Estimated by a model fitted to DFT

## ZnTe (110) [F-43m] covered by MoC (10-10) [P-6m2]
ML-estimated r2SCAN+rVV10 results
remark: this method failed a lab check: work of separation
work of separation: 1.02 J/m²

## Zr3O (11-23) [R-3c] covered by V2AlC (0001) [P6_3/mmc]
ML-estimated r2SCAN+rVV10 results
work of separation: 4.11 J/m²

## Cu (110) [Fm-3m] covered by LiPd (10-11) [P-6m2]
ML-estimated r2SCAN+rVV10 results
work of separation: 2.67 J/m²

## KNdS2 (0001) [R-3m] covered by Ba2ZnBi2 (011) [Ibam]
ML-estimated r2SCAN+rVV10 results
work of separation: 0.42 J/m²

## Pnma GeSe(100) on R-3m MgAl2Se4(0001)
ML-estimated r2SCAN+rVV10 results
work of separation: 0.27 J/m²

## Ta5Ge3 (110) [I4/mcm] covered by Pd2Si (11-21) [P-62m]
ML-estimated r2SCAN+rVV10 results
work of separation: 3.79 J/m²

## P-62m SrAs(10-10) on Pa-3 PtAs2(110)
ML-estimated r2SCAN+rVV10 results
work of separation: 1.88 J/m²

## NbPd3 (001) [I4/mmm] covered by Cu3Au (111) [Pm-3m]
ML-estimated r2SCAN+rVV10 results
work of separation: 3.72 J/m²

## LaBi (100) [Fm-3m] covered by HfRu (100) [Pm-3m]
ML-estimated r2SCAN+rVV10 results
work of separation: 3.03 J/m²

## TiAl3 (112) [I4/mmm] covered by TiB2 (0001) [P6/mmm]
ML-estimated r2SCAN+rVV10 results
work of separation: 4.26 J/m²

## Ti6Ge5 (110) [Ibam] covered by TiN (100) [Fm-3m]
ML-estimated r2SCAN+rVV10 results
work of separation: 1.81 J/m²

## PtSn (10-10) [P6_3/mmc] covered by Pd5B2 (100) [C2/c]
ML-estimated r2SCAN+rVV10 results
work of separation: 2.48 J/m²

## YNi2 (111) [Fd-3m] covered by TiTe2 (0001) [P-3m1]
ML-estimated r2SCAN+rVV10 results
work of separation: 1.93 J/m²

## Co (111) [Fm-3m] covered by CoAl (111) [Pm-3m]
ML-estimated r2SCAN+rVV10 results
work of separation: 4.11 J/m²

## SnO2 (100) [P4_2/mnm] covered by TaSi2 (10-10) [P6_422]
ML-estimated r2SCAN+rVV10 results
remark: this method failed a lab check: work of separation
work of separation: 3.05 J/m²

## InBi (102) [P4/nmm] covered by Ni3C (01-12) [R-3c]
ML-estimated r2SCAN+rVV10 results
work of separation: 2.37 J/m²